Compound & Symmetry & Theory & Work function [eV] \\
\hline
tetragonal BaAu$_{2}$SnBi (213) surface & I$\bar{4}$m2 & ML-r2SCAN+rVV10 & 3.70 \\